Approximate values: calculated results with some random noise added.

For reference, the approximate r2SCAN pair binding energy for (Hf_Y-Vac_O)•• formed from Hf_Y• + Vac_O• (positive = bound) for an oxygen vacancy defect neighboring a hafnium-on-yttrium substitution (VO–HfY) in bixbyite yttrium(III) oxide is -0.19 eV.
This section concerns Zn_Ga or Zn_In at the In0.5Ga0.5As/InP(001) interface (0.72×10¹⁴ per cm²), whose segregation energy from bulk InP in approximate r2SCAN is about -0.16 eV.
The short answer is that the approximate HSE06 charge-state transition level (4+/5+) referenced to the VBM for Fe on Ga's site next to S on O's site in beta-Ga2O3 (C2/m) (remark: Fe_Ga–S_O(+5) may not be converged; Fe_Ga–S_O(+4) may not be converged; the host may rearrange around Fe_Ga–S_O(+5)) is about 0.9 eV.
Checked the approximate PBE0 charge-state transition level (3+/4+) referenced to the VBM for a tungsten-on-indium substitution neighboring a gallium-on-zinc antisite (WIn–GaZn) in IGZO (InGaZnO4) (P2/m, an ordered alloy) (remark: Ga_Zn–W_In(+4) may not be converged) and got about 2.63 eV.
Approximate r2SCAN puts the solute segregation energy ΔE_seg referenced to a bulk-like site in Si for Se in place of Ge or Si at the interface of Si on Si0.75Ge0.25(001) (0.83×10¹⁴ per cm²) (remark: the alloy is an ordered stand-in) at about -0.15 eV.
Density functional theory with approximate r2SCAN+rVV10 puts the work per unit area to rigidly separate the interface for monolayer ZrS2/TiSe2 at 0.73 J m⁻².
